Surrogate-model predictions

## 4H-SiC, 0 state of the Ru_C-V_C pair
ML-estimated HSE06 results
migration barrier: 4.98 eV

## m-HfO2, complex of a vacant O site and interstitial N
ML-predicted HSE06 results
remark: shallow levels aren't counted
energy of the +1/-1 transition above the valence band top: 3.05 eV